Estimates, from a fitted model

# ML-estimated Debye temperature θ_D [K]; ML-estimated coefficient of thermal conductivity [W/(m K)]; ML-estimated formation energy [eV/atom]
Rb3Zr4Ag3Te9S2: 163, 0.51, -1.0
CuIr2Te3.4S0.6: 170, 3.80, -0.29
Ir0.1Pt0.9: 237, 45.2, 0.05
LaOs4Ge12: 342, 4.10, -0.25
Mo0.94Re0.06: 450, 98, -0.01
Ni0.58Co0.42S2: 431, 4.78, -0.46
CuRh2Se3.53Te0.47: 194, 1.79, -0.44
LuSc2O5: 525, 8.0, -3.9